| formula | space group | case | functional | adsorption energy of H by HSE06 [eV] |
|---|---|---|---|---|
| SrLa2Se4 | I-42d | (100) surface | an ML model of the study of adsorption in HSE06 (starting from r2SCAN's structures) | 1.2 |